Surrogate-model predictions for known or invented materials (not simulated directly).

According to ML-r²SCAN+rVV10, AlSnSbSe in R3m (remark: without LO-TO splitting) has a highest optical phonon frequency at Γ of 349 cm-1.

According to ML-r²SCAN+rVV10, Ti₉Rh₇Bi₈ in P4̄2₁m (remark: without LO-TO splitting) has a highest optical phonon frequency at Γ of 269 cm-1.

At the ML-r²SCANh level, Hf7ZrTe3IBrN8 in Amm2 (remark: without LO-TO splitting) shows a highest optical phonon frequency at Γ of 708 cm-1.

According to ML-r²SCAN+U, BaCo₂(PO₄)₂ in R3̄ (remark: without LO-TO splitting) has a highest optical phonon frequency at Γ of 1135 cm-1.

At the ML-r²SCAN+U level, Sr₆Cr₄GaNiO₁₈ in P1̄ (remark: without LO-TO splitting) shows a highest optical phonon frequency at Γ of 820 cm-1.

At the ML-hybrid DFT (HSE06) level, K2Be4Ca4O9 in C2/m (remark: without LO-TO splitting) shows a highest optical phonon frequency at Γ of 1058 cm-1.

According to ML-r²SCAN+rVV10, CsNaB₂Br₈ in P3̄ (remark: without LO-TO splitting) has a highest optical phonon frequency at Γ of 610 cm-1.

According to ML-r²SCAN+rVV10, Rb2PdCl4 in P4/mmm (remark: without LO-TO splitting) has a highest optical phonon frequency at Γ of 327 cm-1.

At the ML-r²SCAN+rVV10 level, Sr₅Sb₃F in I4/mcm (remark: without LO-TO splitting) shows a highest optical phonon frequency at Γ of 274 cm-1.

According to ML-DFT (r2SCAN), monoclinic Gd₂Mo₃O₁₂ (remark: without LO-TO splitting) has a highest optical phonon frequency at Γ of 941 cm-1.

At the ML-DFT (r2SCAN) level, BaCo₂ in Fd3̄m (remark: without LO-TO splitting) shows a highest optical phonon frequency at Γ of 240 cm-1.

According to ML-r²SCAN+rVV10, Na₁₀GeSe₆S₄ in Cmm2 (remark: without LO-TO splitting) has a highest optical phonon frequency at Γ of 378 cm-1.

At the ML-DFT (r2SCAN) level, Ba₆Ca₇F₂₆ in Immm (remark: without LO-TO splitting) shows a highest optical phonon frequency at Γ of 425 cm-1.

According to ML-DFT (r2SCAN), FrSH in Cmc2₁ (remark: without LO-TO splitting) has a highest optical phonon frequency at Γ of 2672 cm-1.

At the ML-DFT (r2SCAN) level, Ce₂Fe₁₇C₃ in R3̄m (remark: without LO-TO splitting) shows a highest optical phonon frequency at Γ of 681 cm-1.

At the ML-DFT (r2SCAN) level, Ti₂ZnN MAX phase (remark: without LO-TO splitting) shows a highest optical phonon frequency at Γ of 616 cm-1.

According to ML-r²SCAN+rVV10, Cs2PbHf2O6 in R3 (remark: without LO-TO splitting) has a highest optical phonon frequency at Γ of 726 cm-1.

According to ML-DFT (r2SCAN), Ta₃GaC in Cmcm (remark: without LO-TO splitting) has a highest optical phonon frequency at Γ of 684 cm-1.

According to ML-DFT (r2SCAN), Rb9Li3Pd4O14 in P-1 (remark: without LO-TO splitting) has a highest optical phonon frequency at Γ of 686 cm-1.

According to ML-hybrid DFT (HSE06), Ti₂TlInO₇ in P1 (remark: without LO-TO splitting) has a highest optical phonon frequency at Γ of 796 cm-1.

At the ML-DFT (r2SCAN) level, In₂TiO₅ in P2₁ (remark: without LO-TO splitting) shows a highest optical phonon frequency at Γ of 767 cm-1.

According to ML-DFT (r2SCAN), AgNb(PO₄)₂ in P2₁/m (remark: without LO-TO splitting) has a highest optical phonon frequency at Γ of 1272 cm-1.

According to ML-r²SCAN+U+rVV10, In₂PSeO₁₀ in P4/n (remark: without LO-TO splitting) has a highest optical phonon frequency at Γ of 1097 cm-1.

According to ML-r²SCAN+rVV10, Ba₂Sc₂O₂Te₃ in C2/m (remark: without LO-TO splitting) has a highest optical phonon frequency at Γ of 599 cm-1.